Surrogate-model predictions

With surrogate r2SCAN+rVV10, we obtain for an Au (001) coating on BaO (110) (remark: this method failed a lab check: a work of adhesion's change between two substrates) a work of separation W_sep of 1.04 J m⁻².

Calculations on a film of NiMnSb (100) [F-43m] on TaTe4 (100) [P4/mcc] with surrogate r2SCAN+rVV10 yield a work of separation W_sep of 1.47 J m⁻².

With surrogate r2SCAN+rVV10, we obtain for a film of Ir3Ge7 (110) [Im-3m] on Ag (110) [Fm-3m] a work of separation W_sep of 1.88 J m⁻².

Calculations on a film of Pt2Ge (10-11) [P-62m] on Ba2ZrS4 (001) [I4/mmm] with surrogate r2SCAN+rVV10 (remark: this method failed a lab check: work of separation) yield a work of separation W_sep of 1.1 J m⁻².

With surrogate r2SCAN+rVV10, we obtain for a film of OsAs2 (010) [Pnnm] on BaSe3 (001) [P-42_1m] a work of separation W_sep of 1.11 J m⁻².

With surrogate r2SCAN+rVV10, we obtain for a film of Ti5Si4 (101) [P4_12_12] on Ca3PN (110) [Pm-3m] (remark: this method failed a lab check: work of separation) a work of separation W_sep of 1.7 J m⁻².

With surrogate r2SCAN+rVV10, we obtain for a film of In (101) [I4/mmm] on NbC (100) [Fm-3m] a work of separation W_sep of 1.12 J m⁻².

Calculations on a film of Cu (111) [Fm-3m] on Fe (111) [Im-3m] with surrogate r2SCAN+rVV10 yield a work of separation W_sep of 3.39 J m⁻².